Estimates for ideal, clean interfaces

a film of Ce (001) on Y-ended YB2 (0001) (aluminium diboride type) was studied in estimated r2SCAN+rVV10 (remark: this method has passed no lab check, and failed one on pairs that react), where its work of separation equals 1.76 J/m².
Within estimated r2SCAN+rVV10, ScPd3 (100) [Pm-3m]/MgO (100) [Fm-3m] (remark: this method failed a lab check: work of separation) is found to have a work of separation of 0.94 J/m².
Within estimated r2SCAN+rVV10, HfH2 (101) [I4/mmm]/Nb6C5 (11-1) [C2/m] is found to have a work of separation of 3.21 J/m².
P-3m1 Ta2C(0001) on C2/m TaTe2(20-1) was studied in estimated r2SCAN+rVV10, where its work of separation equals 1.8 J/m².
Within estimated r2SCAN+rVV10, Ti (10-11) [P6_3/mmc]/BaTiO3 (100) [P4mm] (remark: this method failed a lab check: work of separation) is found to have a work of separation of 3.49 J/m².
Within estimated r2SCAN+rVV10, Cu2GeTe3 (010) [Imm2]/B6As (10-11) [R-3m] (remark: this method failed a lab check: work of separation) is found to have a work of separation of 1.39 J/m².
Within estimated r2SCAN+rVV10, VIr3 (100) [Pm-3m]/Re (10-11) [P6_3/mmc] is found to have a work of separation of 6.95 J/m².
Within estimated r2SCAN+rVV10, Ti2GaC (0001) [P6_3/mmc]/V3Sb (111) [Pm-3n] is found to have a work of separation of 3.93 J/m².
Within estimated r2SCAN+rVV10, Ir (100) [Fm-3m]/MoS2 (0001) [R3m] (remark: this method failed a lab check: work of separation) is found to have a work of separation of 1.93 J/m².
NbAs2 (20-1) [C2/m]/AgYTe2 (101) [P-42_1m] was studied in estimated r2SCAN+rVV10 (remark: this method failed a lab check: work of separation), where its work of separation equals 1.1 J/m².
Within estimated r2SCAN+rVV10, OsSb2 (110) [Pnnm]/CdZnTe2 (112) [P-4m2] [zincblende (110)] is found to have a work of separation of 0.54 J/m².
CaCl2 (010) [Pnnm]/AlInAs2 (100) [P-4m2] [zincblende (110)] was studied in estimated r2SCAN+rVV10, where its work of separation equals 1.03 J/m².
Co (10-10) [P6_3/mmc]/LaInO3 (110) [Pnma] was studied in estimated r2SCAN+rVV10 (remark: this method failed a lab check: work of separation), where its work of separation equals 1.65 J/m².
LaCuO3 (11-20) [R-3c]/GeTe (11-20) [R3m] was studied in estimated r2SCAN+rVV10 (remark: this method failed a lab check: work of separation), where its work of separation equals 1.31 J/m².
a film of Sc (0001) on HfSi2 (111) (C49 type) was studied in estimated r2SCAN+rVV10 (remark: this method has passed no lab check, and failed one on pairs that react), where its work of separation equals 3.57 J/m².
Within estimated r2SCAN+rVV10, a film of Rh (001) on SrMoO4 (001) (scheelite type) (remark: this method failed a lab check: a work of adhesion's change between two substrates) is found to have a work of separation of 0.97 J/m².
LaRh (001) [Cmcm]/HoAuSn (110) [F-43m] was studied in estimated r2SCAN+rVV10 (remark: this method failed a lab check: work of separation), where its work of separation equals 2.26 J/m².
Fd-3m Ca2Ta2O7(100) on I41/a SrWO4(112) was studied in estimated r2SCAN+rVV10, where its work of separation equals 1.16 J/m².
Within estimated r2SCAN+rVV10, P-6m2 MoC(10-10) on P2/c LuTaO4(010) (remark: this method failed a lab check: work of separation) is found to have a work of separation of 0.5 J/m².
Within estimated r2SCAN+rVV10, FeNi (001) [P4/mmm]/SrGa4 (112) [I4/mmm] is found to have a work of separation of 2.57 J/m².
Within estimated r2SCAN+rVV10, PdCoO2 (01-12) [R-3m]/Na (111) [Im-3m] is found to have a work of separation of 1.59 J/m².
Within estimated r2SCAN+rVV10, Ir (111) [Fm-3m]/GaPO4 (10-10) [P3_121] (remark: this method failed a lab check: work of separation) is found to have a work of separation of 0.83 J/m².
P63/m Ti3Se4(10-10) on Fd-3m Ge(110) was studied in estimated r2SCAN+rVV10 (remark: this method failed a lab check: work of separation), where its work of separation equals 1.45 J/m².
PtAl (111) [P2_13]/TiS2 (0001) [P-3m1] was studied in estimated r2SCAN+rVV10 (remark: this method failed a lab check: work of separation), where its work of separation equals 1.32 J/m².